Machine-learning estimates, not calculations

- titanium disilicide (010) [Fddd] grown on yttrium oxyfluoride (0001): surrogate r2SCAN+rVV10 (remark: this method failed a lab check: work of separation) work of separation W_sep 0.61 J m-2
- hexagonal niobium nitride (10-11) grown on Ba2ZnN2 (101): surrogate r2SCAN+rVV10 (remark: this method failed a lab check: work of separation) work of separation W_sep 2.06 J m-2
- P-1 Nb2Se9(010) on Fm-3m MgO(100): surrogate r2SCAN+rVV10 work of separation W_sep 0.37 J m-2
- strontium (111) deposited on V-terminated vanadium aluminum carbide (0001): surrogate r2SCAN+rVV10 (remark: this method has passed no lab check, and failed one on pairs that react) work of separation W_sep 1.9 J m-2
- P-6m2 MoP(0001) on P4/mcc NbTe4(110): surrogate r2SCAN+rVV10 work of separation W_sep 2.7 J m-2
- tantalum (110) deposited on zirconium disilicide (001): surrogate r2SCAN+rVV10 (remark: this method has passed no lab check, and failed one on pairs that react) work of separation W_sep 3.74 J m-2
- platinum (001) deposited on niobium carbide (110): surrogate r2SCAN+rVV10 (remark: this method has passed no lab check, and failed one on pairs that react) work of separation W_sep 4.69 J m-2
- F-43m InP(111)B on Cmc21 Cs2Se3(110): surrogate r2SCAN+rVV10 work of separation W_sep 0.86 J m-2
- La(111) on TiSi2(010) (C54 structure): surrogate r2SCAN+rVV10 (remark: this method has passed no lab check, and failed one on pairs that react) work of separation W_sep 2.83 J m-2
- zirconium triselenide (001) grown on Ca3SnO (110): surrogate r2SCAN+rVV10 work of separation W_sep 1.17 J m-2
- lanthanum oxychloride (001) grown on praseodymium oxyiodide (001): surrogate r2SCAN+rVV10 work of separation W_sep 0.38 J m-2
- I4/mmm Y2BiO2(101) on I4/m Nb5Te4(110): surrogate r2SCAN+rVV10 work of separation W_sep 0.79 J m-2
- P63/mmc Pt2Si3(10-10) on I4/mmm ZrAl3(001): surrogate r2SCAN+rVV10 work of separation W_sep 2.58 J m-2
- Ru7B3 (0001) grown on vanadium dihydride (111): surrogate r2SCAN+rVV10 work of separation W_sep 3.72 J m-2
- Cmcm HfGe2(010) on Im-3m Nb(110): surrogate r2SCAN+rVV10 work of separation W_sep 4.28 J m-2
- I4/mcm Co2B(211) on P-1 HfZrO4(110) [baddeleyite (110)]: surrogate r2SCAN+rVV10 (remark: this method failed a lab check: work of separation) work of separation W_sep 1.46 J m-2
- P6/mmm YCu5(0001) on Pm-3m AuZn(111): surrogate r2SCAN+rVV10 work of separation W_sep 2.89 J m-2
- Pm-3m Ni3Si(110) on P-3m1 SrMg2Sb2(10-11): surrogate r2SCAN+rVV10 (remark: this method failed a lab check: work of separation) work of separation W_sep 2.08 J m-2
- SrMg2As2 (0001) grown on silicon disulfide (010): surrogate r2SCAN+rVV10 work of separation W_sep 0.28 J m-2
- diiron boride (211) grown on titanium aluminide (110): surrogate r2SCAN+rVV10 work of separation W_sep 4.09 J m-2
- lead (111) deposited on molybdenum monoboride (110): surrogate r2SCAN+rVV10 (remark: this method has passed no lab check, and failed one on pairs that react) work of separation W_sep 1.7 J m-2
- sodium iodide (110) grown on barium antimonate (10-11): surrogate r2SCAN+rVV10 work of separation W_sep 0.47 J m-2
- Cmcm Fe3Al2Si4(010) on R-3c Ga2O3(01-12): surrogate r2SCAN+rVV10 (remark: this method failed a lab check: work of separation) work of separation W_sep 1.91 J m-2
- tellurium (10-10) grown on Ba2NF (10-14): surrogate r2SCAN+rVV10 work of separation W_sep 0.92 J m-2
- Cr5B3 (112) grown on titanium monoboride (001): surrogate r2SCAN+rVV10 work of separation W_sep 5.53 J m-2
- HfIr3 (100) grown on BaAgP (10-10): surrogate r2SCAN+rVV10 (remark: this method failed a lab check: work of separation) work of separation W_sep 3.09 J m-2
- Ta5Ge3 (110) grown on BaAg5 (0001): surrogate r2SCAN+rVV10 work of separation W_sep 2.51 J m-2
- beryllium (0001) deposited on corundum-type indium oxide (01−12): surrogate r2SCAN+rVV10 (remark: this method failed a lab check: a work of adhesion's change between two substrates) work of separation W_sep 2.02 J m-2
- hafnium nitride (100) grown on TiRe (110): surrogate r2SCAN+rVV10 work of separation W_sep 3.7 J m-2
- iron rhodium (111) grown on titanium nitride (100): surrogate r2SCAN+rVV10 work of separation W_sep 2.27 J m-2
- palladium (100) grown on Zr5Si3 (10-10): surrogate r2SCAN+rVV10 work of separation W_sep 5.21 J m-2
- Fm-3m LaBi(100) on F-43m InSb(100): surrogate r2SCAN+rVV10 (remark: this method failed a lab check: work of separation) work of separation W_sep 0.99 J m-2